ML-r²SCAN gives Ga2MgIr4Sc (P4/mmm, #123) an ε2 at 2 eV excluding the intraband (Drude) term of 18.9.
ML-r²SCAN+U gives TiNiSr2O6 (P21/c, #14) a Pugh ratio (K/G) of 1.82.
ML-r²SCAN+rVV10 predicts that Rh (001) on a Ti-terminated Ti2GaC (0001) substrate (remark: this method failed a lab check) has a work of adhesion Wad (at most 2γ_metal) of 6.2 J m⁻².
ML-r²SCAN gives Yb3CoBTePt9 (P21, #4) a mean sound speed of 2.01 km/s.
ML-r²SCAN+rVV10 gives GeS2 (germanium disulfide) (P21/c, #14) a widest gap in the phonon density of states of 65 cm^-1.
ML-r²SCAN gives SrPu2O2 (I4/mmm) an unscreened plasma energy of the conduction electrons of 1.37 eV.
ML-r²SCAN gives PaLaAs2S (I4mm, #107) a σ_abs/V for a small spherical nanoparticle in water at λ = 700–1350 nm of 4.29 μm²/μm³.
ML-r²SCAN+rVV10 and r²SCAN predicts that SnNa8P4 (Fd-3m, #227) has a hole–LO-phonon Fröhlich coupling αh of 2.42.
ML-HSE06 with spin–orbit coupling predicts that GaAs/In0.25Al0.25Ga0.5As0.3125P0.6875 on Al0.375Ga0.625P(001) has a predicted energy gap of GaAs of 1.41 eV.
ML-r²SCAN+rVV10 gives U3Np2Zr5Cs5Se25 (Pmma, #51) an elastic stiffness C44 of 15.7 GPa.
ML-r²SCAN+rVV10 predicts that PaBaRbTe4 (I4mm, #107) has a me* (∥ ab) of 4.4 mₑ.
ML-HSE predicts that ScAgCaF6 (P42nm, #102) has a refractive index of 1.472.